Surrogate-model predictions

ML-estimated HSE06 gives B_{In}-Ti_{Ga} in monoclinic ZnGaInO4 (#10) (an ordered alloy) a binding energy of the complex (B_{In} (q = +1) + Ti_{Ga} (q = +1) → (B_{In}–Ti_{Ga}) (q = +2), positive means attraction) of -0.1 eV.
surrogate r2SCAN gives diffusion of the La_{Ga}-V_{Ga} complex in GaP (q=-3) a migration barrier of 2.5 eV.
ML-predicted HSE06 gives Mn_{Ga}-N_{O} in beta-Ga2O3 a binding energy of the complex (EF = Ev + Eg/2, positive means attraction) of 0.17 eV.
ML-HSE06 gives C_{O}-In_{Zr} in m-ZrO2 a binding energy of the complex (C_{O} (q = -2) + In_{Zr} (q = -1) → (C_{O}–In_{Zr}) (q = -3), positive means attraction) of -0.18 eV.
ML-HSE06 predicts that Be_{Al}-Mo_{Al} in alpha-Al2O3 has a binding energy of the complex (neutral pair from neutral constituents, positive means attraction) of 3.95 eV.
ML-HSE06 gives Ga_{C}-Sn_{C} in cubic diamond (C) (remark: shallow levels aren't counted) a (0/+1) donor level above the valence band of 3.11 eV.
ML-predicted HSE06 gives N_{Si}-Si_{i} in zinc blende Si0.5Ge0.5 (an ordered alloy) a binding energy of the complex (N_{Si} (q = -1) + Si_{i} (q = 0) → (N_{Si}–Si_{i}) (q = -1), positive means attraction) of 2.34 eV.
estimated HSE06 gives Ag_{Si}-Ga_{O} in low quartz (SiO2) a binding energy of the complex (EF = Ev + Eg/2, positive means attraction) of 5.48 eV.
surrogate HSE06 predicts that Ag_{Ca}-S_{F} in cubic CaF2 (#225) has a binding energy of the complex (Ag_{Ca} (q = -1) + S_{F} (q = +1) → (Ag_{Ca}–S_{F}) (q = 0), positive means attraction) of 1.66 eV.
ML-estimated HSE06 gives Lu_{Ga}-V_{Ga} in GaN (remark: shallow levels aren't counted) a (-3/-2) triple acceptor level above the valence band of 2.21 eV.
surrogate HSE06 predicts that In_{Zr}-S_{O} in monoclinic ordered Hf0.5Zr0.5O2 (#7) (an ordered alloy) (remark: shallow levels aren't counted) has a (+5/+7) transition level above the valence band of 0.63 eV.
ML-HSE06 gives Li on Hf's site next to a vacancy of Hf in monoclinic HfO2 (P21/c) (remark: shallow levels aren't counted) a (-3/-1) transition level above the valence band of 1.92 eV.
ML-predicted HSE06 gives In_{Be}-La_{Be} in wurtzite BeO a binding energy of the complex (neutral pair from neutral constituents, positive means attraction) of 2.58 eV.
ML-estimated r2SCAN predicts that diffusion of the Co_{C}-V_{C} complex in 3C-SiC (q=0) has a migration barrier of 5.17 eV.
estimated HSE06 predicts that P_{O}-Zr_{La} in A-type La2O3 (remark: shallow levels aren't counted) has a (0/+2) transition level above the valence band of 2.64 eV.
ML-estimated HSE06 predicts that Ge_{Zn}-In_{Zn} in ZnSe has a binding energy of the complex (Ge_{Zn} (q = 0) + In_{Zn} (q = +1) → (Ge_{Zn}–In_{Zn}) (q = +1), positive means attraction) of 0.19 eV.